# ML estimates for known or invented materials (not first-principles results)

At the ML-r²SCAN+rVV10 with HSE06 band edges level, C2/m As2Te3(001) on I-42d CdSiAs2(100) shows a VBM of the film relative to the substrate of 0.18 eV.